Surrogate-model predictions

Within ML-HSE06, migration of the Sn_C–v_C pair in 3C-silicon carbide (space group F-43m, No. 216) (q=-1) is found to have a migration barrier of 5.46 eV.
Within ML-predicted HSE06, carbon hopping between interstitial positions in ZnSe (zinc selenide) (q=0) is found to have a migration barrier of 1.13 eV.
Within ML-r2SCAN, Mg migration by the vacancy mechanism in ZnTe (space group F-43m) (zinc-blende, on Zn's site, paired with a vacancy of Zn, charge -2) is found to have a migration barrier of 1.27 eV.